{"compound": "SrSnO3/SrZrO3 heterojunction, (001) orientation, at the in-plane lattice constant of SrSnO3", "method": "an ML model of a dielectric-dependent hybrid + spin-orbit coupling", "remark": "this method failed a lab check", "conduction band lineup (SrZrO3 measured from SrSnO3) [eV]": 1.79}
{"compound": "Mg6Cd3Sn3GeTe13 (010) surface", "space_group": "Cc, No. 9", "system": "from the bulk band edges", "method": "ML-HSE06 hybrid DFT", "IP [eV]": 5.27}
{"compound": "LaScPd2Zn2", "space_group": "P-3m1", "method": "ML-DFT (PBEsol)", "bulk resistivity at room temperature [μΩ cm]": 38.4}
{"compound": "BP(110)/NaYS2(0001) heterostructure", "method": "ML-r²SCAN+rVV10 with HSE06 band edges", "valence band lineup (BP measured from NaYS2) [eV]": -0.88}
{"compound": "non-crystalline W–Mo–Si (47 at.% W, 40 at.% Mo and 13 at.% Si)", "method": "ML-r2SCAN meta-GGA", "remark": "a learned potential made the glass", "mass density ρm [g cm⁻³]": 13.71}
{"compound": "manganese chromite (110) surface", "space_group": "P42/mbc, No. 135", "method": "ML-r2SCAN meta-GGA", "surface energy γ [J m-2]": 1.45}
{"compound": "glassy In–Ge–As–Sb (26 at.% In, 19 at.% Ge, 35 at.% As and 20 at.% Sb)", "method": "ML-r²SCAN+rVV10", "remark": "a learned potential made the glass", "Young's modulus (Y) [GPa]": 45.2}
{"compound": "face-centered cubic platinum", "system": "dilute Hf dopant", "method": "ML-r2SCAN meta-GGA", "solution energy relative to the elemental solute [eV]": -4.50}